Approximate values from a learned model (not first-principles results):

an ML model of a learned potential predicts that amorphous As53Ti47 oxide has a mass density of 3.8 g cm⁻³.
an ML model of the study of a defect (r2SCAN, against HSE06's band edges) predicts that an Al(Zn) center in Zn₂Si₂SbAs₃ (No. 5) (remark: further charges may be stable) has an energy of formation of the defect with the Fermi energy at the gap centre, in the growth limit that favours it of 0.7 eV.
ML-DFT-r2SCAN predicts that a Ba₃Ir/ZrO₂ stack, with 2 interfacial O atoms per nm² (remark: a learned potential made the glass) has an unrelaxed work of separation of 2.8 J/m².
ML-r2SCAN+rVV10 with HSE06 band edges gives an Ag₂SiS₃ (001)/Ge (100) heterostructure a VBO (film relative to the substrate) of -1.6 eV.
ML-r2SCAN+rVV10 gives aluminium telluride (Al₂Te₃) (No. 164) (T = 300 K) a phonon thermal conductivity of the isotopically pure crystal of 3.1 W/m-K.
ML-r2SCAN+rVV10, without spin-orbit coupling, averaged at 300 K, over all directions gives InBi₇S₁₂ (No. 6) an average hole effective mass of 1.2 m0.
ML-r2SCAN+U gives the NiGeAl₂O₆ (111̄) surface (No. 2) a surface energy of 1.4 J/m².
ML-DFT-r2SCAN gives amorphous Ga51B18Co22C9 (remark: a learned potential made the glass; the modulus is about 15% above a fully relaxed glass's) a Young's modulus of 117 GPa.